Task: estimate the ML-r2SCAN result for SrBSe₃ (No. 14) (temperature: 300).
Answer: isotope-pure κph at T = 300 K, averaged over directions (BTE, r2SCAN) 0.73 W/(m K)